Estimates, from a fitted model

For each compound: ML-estimated Debye temperature [kelvins]; ML-estimated volume per atom [Å³]; ML-estimated highest phonon frequency [cm⁻¹]
cubic DyFe₀.₆₄Mn₁.₃₆ (Fd-3m) is 260, 18.09, 257
ZrSn1.6Si0.4 is 330, 21.3, 287
Ba2ScWO6 is 470, 13.67, 781
CoSn₂Sc₄La is 280, 23.4, 256
Ti0.822Nb0.272Sn0.0906Al0.8154 is 470, 16.79, 409
Ga₅Sb₃ is 240, 24.4, 215
WGdSr₂O₆ is 390, 14.18, 778
tetragonal Mn₂Ge₀.₁Sb₀.₉ (P4/nmm) is 250, 17.49, 249